ML estimates for real and hypothetical materials (not first-principles results):

When tetragonal AgSnBiRh₂Se₄ (space group P-4m2, No. 115) is calculated with ML-DFT (r2SCAN), the crystal density is 7.67 g/cm3.